Machine-learning estimates, not calculations

surrogate HSE06 predicts that a nearest-neighbor pair of a Li atom at an interstitial site and Cl replacing an O atom in wurtzite BeO (P63mc) has a binding energy associated with Cl_O(-1) + Li_i(-1) → Cl_O–Li_i(-2) of 1.06 eV.

estimated HSE06 gives Ca on Si's site next to P on Ge's site in zinc-blende SiGe (F-43m) (an ordered alloy) a binding energy evaluated at the conduction band's bottom of 1.44 eV.

estimated HSE06 predicts that Mn on Ga's site next to interstitial Fe in wurtzite GaN (P63mc) (remark: shallow levels aren't counted) has a distance of the +2/+1 level below the conduction band of 2.43 eV.

ML-estimated r2SCAN gives O-site S with an adjacent O vacancy in charge state +2 in GeO2 (rutile) a migration enthalpy of 2.53 eV.